Surrogate-model predictions

Compound & Symmetry & System & Method & Result \\
\hline
anatase TiO2 & I41/amd & interstitial Co next to interstitial N & ML-estimated HSE & binding energy E$_b$ for ($\mathrm{Co_{i}}$-$\mathrm{N_{i}}$)$^{3+}$ from $\mathrm{Co_{i}}^{2+}$ + $\mathrm{N_{i}}^{+}$ (positive = bound) 0.02 eV \\
alpha-quartz SiO2 & P3221 & Cu on Si's site next to Mg on Si's site & surrogate HSE & binding energy E$_b$ for ($\mathrm{Cu_{Si}}$-$\mathrm{Mg_{Si}}$)$^{4-}$ from $\mathrm{Cu_{Si}}^{2-}$ + $\mathrm{Mg_{Si}}^{2-}$ (positive = bound) -1.97 eV \\
zircon-type hafnium silicate & - & $\mathrm{H_{i}}$–$\mathrm{C_{O}}$ complex & ML-HSE & binding energy E$_b$ for ($\mathrm{C_{O}}$-$\mathrm{H_{i}}$)$^{5+}$ from $\mathrm{C_{O}}^{4+}$ + $\mathrm{H_{i}}^{+}$ (positive = bound) -0.21 eV \\
3C-silicon carbide & - & $\mathrm{Nb_{C}}$–$\mathrm{N_{C}}$ complex & ML-predicted HSE & binding energy E$_b$ for Fermi level at the valence band maximum (positive = bound) -0.41 eV \\
monoclinic hafnium oxide & - & $\mathrm{O_{i}}$–$\mathrm{K_{Hf}}$ complex & surrogate HSE & binding energy E$_b$ for ($\mathrm{K_{Hf}}$-$\mathrm{O_{i}}$)$^{3-}$ from $\mathrm{K_{Hf}}^{3-}$ + $\mathrm{O_{i}}^{0}$ (positive = bound) 0.96 eV \\
monoclinic ZrO2 & P21/c & Mg on Zr's site next to W on Zr's site & ML-HSE & binding energy E$_b$ for ($\mathrm{Mg_{Zr}}$-$\mathrm{W_{Zr}}$)$^{2-}$ from $\mathrm{Mg_{Zr}}^{2-}$ + $\mathrm{W_{Zr}}^{0}$ (positive = bound) 0.13 eV \\
zinc-blende GaAs & F-43m & Mg on Ga's site next to interstitial N & surrogate HSE & binding energy E$_b$ for ($\mathrm{Mg_{Ga}}$-$\mathrm{N_{i}}$)$^{2-}$ from $\mathrm{Mg_{Ga}}^{-}$ + $\mathrm{N_{i}}^{-}$ (positive = bound) -0.06 eV \\
gallium nitride & - & $\mathrm{Zr_{Ga}}$–$\mathrm{Li_{Ga}}$ complex & ML-estimated HSE & binding energy E$_b$ for ($\mathrm{Li_{Ga}}$-$\mathrm{Zr_{Ga}}$)$^{-}$ from $\mathrm{Li_{Ga}}^{2-}$ + $\mathrm{Zr_{Ga}}^{+}$ (positive = bound) 1.19 eV \\
cadmium telluride & - & $\mathrm{Na_{i}}$–$\mathrm{Cu_{Cd}}$ complex & surrogate HSE & binding energy E$_b$ for neutral defects (positive = bound) 1.71 eV \\
IGZO & P2/m, no. 10 & $\mathrm{Se_{O}}$–$\mathrm{Fe_{In}}$ complex, chemically ordered alloy & ML-estimated HSE & binding energy E$_b$ for Fermi level at the valence band maximum (positive = bound) 0.43 eV \\
sinoite (disilicon dinitride oxide) & - & $\mathrm{Mn_{i}}$–$\mathrm{Cl_{i}}$ complex & estimated HSE & binding energy E$_b$ for ($\mathrm{Cl_{i}}$-$\mathrm{Mn_{i}}$)$^{+}$ from $\mathrm{Cl_{i}}^{0}$ + $\mathrm{Mn_{i}}^{+}$ (positive = bound) 1.95 eV \\
indium phosphide & - & $\mathrm{N_{i}}$–$\mathrm{Cu_{i}}$ complex & ML-HSE & binding energy E$_b$ for ($\mathrm{Cu_{i}}$-$\mathrm{N_{i}}$)$^{0}$ from $\mathrm{Cu_{i}}^{+}$ + $\mathrm{N_{i}}^{-}$ (positive = bound) 0.88 eV \\
ZrSiO4 & I41/amd & Ag on Si's site next to a vacancy of O & ML-estimated HSE & binding energy E$_b$ for Fermi level in the middle of the gap (positive = bound) 4.53 eV \\
bixbyite scandium oxide & - & $\mathrm{Cl_{i}}$–$\mathrm{Cl_{O}}$ complex & estimated HSE & binding energy E$_b$ for ($\mathrm{Cl_{O}}$-$\mathrm{Cl_{i}}$)$^{-}$ from $\mathrm{Cl_{O}}^{0}$ + $\mathrm{Cl_{i}}^{-}$ (positive = bound) 0.67 eV \\
zinc-blende Si$_{0.5}$Ge$_{0.5}$ & - & $\mathrm{Li_{i}}$–$\mathrm{N_{Si}}$ complex, chemically ordered alloy & ML-estimated HSE & binding energy E$_b$ for ($\mathrm{N_{Si}}$-$\mathrm{Li_{i}}$)$^{0}$ from $\mathrm{N_{Si}}^{-}$ + $\mathrm{Li_{i}}^{+}$ (positive = bound) 0.98 eV \\
magnesium oxide & - & $\mathrm{Sr_{Mg}}$–$\mathrm{N_{O}}$ complex & estimated HSE & binding energy E$_b$ for ($\mathrm{N_{O}}$-$\mathrm{Sr_{Mg}}$)$^{-}$ from $\mathrm{N_{O}}^{-}$ + $\mathrm{Sr_{Mg}}^{0}$ (positive = bound) -0.07 eV \\